# Machine-learning estimates (not simulated directly)

formula & symmetry & system & method & formation energy E_f [eV] \\
\hline
cesium lanthanum cadmium sulfide CsLaCdS3 & Cmcm & neutral vacancy on the S sublattice, S-rich & ML-r2SCAN+rVV10 & 2.91 \\
intermetallic WRh3 & P63/mmc & neutral vacancy on the Rh sublattice, Rh-rich & ML-r2SCAN & 2.48 \\
magnesium gadolinium yttrium nitride MgGd5Y2N8 & I4/mmm & neutral vacancy on the N sublattice, N-rich & ML-r2SCAN & -0.02 \\
ScSiTe & P-3m1 & neutral vacancy on the Te sublattice, Te-rich & ML-r2SCAN & 1.92 \\
SnTiO4 & P1 & neutral Sn vacancy, Sn-rich & ML-r2SCAN & 9.81 \\
Ba2LaSbO6 & Fm-3m & neutral vacancy on the O sublattice, O-rich & ML-r2SCAN & 4.66 \\
FePdPtTiO6 & Cccm & neutral vacancy on the Ti sublattice, Ti-rich & ML-r2SCAN & 9.85 \\
titanium nickel indium oxide Ti3NiIn2O & Fd-3m & neutral vacancy on the In sublattice, In-rich & ML-r2SCAN & 1.61 \\
MgGe2Te2 & P-3m1 & neutral vacancy on the Ge sublattice, Ge-rich & ML-r2SCAN+rVV10 & 1.13 \\
beryllium scandium selenide Be2Sc2Se5 & Pna21 & neutral vacancy on the Se sublattice, Se-rich & ML-r2SCAN & 3.83 \\
Ir5Sn3 & I4/mcm & neutral Sn vacancy, Sn-rich & ML-r2SCAN & 1.18 \\
intermetallic PtBi2 & Pa-3 & neutral vacancy on the Bi sublattice, Bi-rich & ML-r2SCAN & 2.07 \\
AuAl & Pnma & neutral Al vacancy, Al-rich & ML-r2SCAN & 1.07 \\
intermetallic Zr3Sn & Pm-3n & neutral vacancy on the Zr sublattice, Zr-rich & ML-r2SCAN & 1.65 \\
C34Na18O20Ca5 & P-1 & neutral O vacancy, O-rich & ML-r2SCAN+rVV10 & 5.42 \\
intermetallic Ca2ScIn9 & P4/mmm & neutral vacancy on the Sc sublattice, Sc-rich & ML-r2SCAN & 1.73 \\
NaBiTeSe & R-3m & neutral vacancy on the Na sublattice, Na-rich & ML-r2SCAN+rVV10 & 2.61 \\
Li8Hf4H8C4N4O5 & P-1 & neutral vacancy on the H sublattice, H-rich & ML-r2SCAN & 1.48 \\
zirconium aluminum nitride Zr3Al2N & P4132 & neutral vacancy on the N sublattice, N-rich & ML-r2SCAN & 4.07 \\
intermetallic Hf3NiRh8 & R3m & neutral vacancy on the Rh sublattice, Rh-rich & ML-r2SCAN & 1.82 \\
Sc5MgSb6 & C2/m & neutral Mg vacancy, Mg-rich & ML-r2SCAN+rVV10 & 2.43 \\
thallium bromide TlBr3 & C2/m & neutral vacancy on the Tl sublattice, Tl-rich & ML-r2SCAN+rVV10 & 3.94 \\
yttrium iron carbide Y2Fe5C4 & Fmmm & neutral vacancy on the Fe sublattice, Fe-rich & ML-r2SCAN & 1.42 \\
FeCoGe4IrRu & Amm2 & neutral vacancy on the Co sublattice, Co-rich & ML-r2SCAN & 0.62 \\
Sr3CaAl2Ga2O10 & P21/c & neutral vacancy on the Ga sublattice, Ga-rich & ML-r2SCAN & 8.20 \\
cesium thulium copper sulfide CsTm2Cu3S5 & Cmcm & neutral vacancy on the Cu sublattice, Cu-rich & ML-r2SCAN & 0.36 \\
intermetallic Pt2AgSn & P4/mmm & neutral vacancy on the Pt sublattice, Pt-rich & ML-r2SCAN & 0.54 \\
Mg4CuHgTeO9 & Ibam & neutral vacancy on the O sublattice, O-rich & ML-r2SCAN & 2.64 \\
Al2Si2RhO9 & P21 & neutral vacancy on the O sublattice, O-rich & ML-r2SCAN & 2.71 \\
strontium lithium thorium sulfide Sr2Li2ThS5 & C2/m & neutral vacancy on the S sublattice, S-rich & ML-r2SCAN & 4.63 \\
AlB3O6 & C2/m & neutral vacancy on the Al sublattice, Al-rich & ML-r2SCAN & 13.87 \\
TiO2 & P-3m1 & neutral O vacancy, O-rich & ML-r2SCAN+rVV10 & 5.08 \\